Surrogate-model predictions

compound, space group, system, theory, remark, E_CBM - E(+1/-1) [eV]
α-Al2O3, R-3c, Y on Al's site next to interstitial Na, ML-predicted HSE06 hybrid DFT, shallow levels aren't counted, 0.8